| crystal | symmetry | theory | remark | result |
|---|---|---|---|---|
| amorphous Zr-Sc-O (cation ratio Zr:Sc = 61:39) | - | ML-r2SCAN with HSE06's shift | a learned potential made the glass; this method failed a lab check | predicted optical band gap Eg from the Tauc plot 5.2 eV |
| MnAl6Ni | #194 | ML-DFT-r2SCAN | - | bulk resistivity at room temperature 29 μΩ-cm |
| BeMn2F6 | #62 | ML-r2SCAN+U | - | shear modulus 30 GPa |
| tetragonal Fe2B(101) on top of orthorhombic LaAlO3(100) | - | ML-r2SCAN+rVV10 | this method failed a lab check | work of interfacial separation 1.7 J m⁻² |